Machine-learning estimates, not calculations

monoclinic HfO2, extra, interstitial Cr atom beside a W_Hf substitution; ML-HSE06 (remark: shallow levels aren't counted); transition level above valence band (-1/-2): 4.99 eV
3C-SiC, vanadium interstitial defect neighboring As incorporated on the Si sublattice; ML-estimated HSE06 (remark: shallow levels aren't counted); E(+/0) - E_VBM: 1.98 eV
β-Si3N4, Be occupying one Si site with substitutional B on the Si site as its nearest neighbour; estimated HSE06 (remark: shallow levels aren't counted); thermodynamic -1/-2 level above the valence band: 1.69 eV
β-Ga2O3, Ga on O's site next to Li on Ga's site; estimated HSE06 (remark: shallow levels aren't counted); +1/-1 level, VBM-referenced: 3.56 eV
zinc-blende ZnTe, interstitial zinc beside arsenic at a zinc site; ML-estimated HSE06 (remark: shallow levels aren't counted); ε(+2/+1) above the valence band maximum: 0.27 eV
wurtzite AlN, Mn on Al's site next to Sr on Al's site; ML-estimated HSE06 (remark: shallow levels aren't counted); +2/+1 level relative to the VBM: 0.26 eV
cubic BAs [F-43m], complex of one C atom in place of a host As atom and the O-on-As substitution at nearest-neighbour separation; surrogate HSE06 (remark: shallow levels aren't counted); 0/-1 level relative to the VBM: 1.07 eV
InGaZnO4 [P2/m], Fe on the In sublattice and the S_O substitutional defect side by side, an ordered alloy; ML-estimated HSE06 (remark: shallow levels aren't counted); +2/0 level relative to the VBM: 1.23 eV